Estimates, from a fitted model

Each compound, then its ML-estimated enthalpy of formation [eV/atom]
Ta2Be3ZnO9, -2.9
Hf4N, -0.9
Y3Si2Cl17, -2.1
LiFeS2, -0.9
anti-PbCl2-type Cs2Se, -1.3
I2O7, -0.14
Sr3Re2H20, -0.27
ZrSiGeC, -0.43
Rb2CeAgCl6, -2.2
K2NaF3, -3.0
Rb4Cu3F10, -2.4
Ce5Al3Ni2, -0.48
Ba2Nb2O7, -3.2
K2PtF4, -2.3
Er3MnAlS7, -1.9
Al4Si2GeS11, -1.1
SrMgAs2O7, -2.3
AuS, -0.04
YPd, -0.9
HfAl1.25Zn1.75, -0.43
La0.28Ce0.72Sn3 (Pm-3m), -0.61
RhGa2, -0.57
Cu2AgO2 (Pnma), -0.54
Pb2IF3, -1.9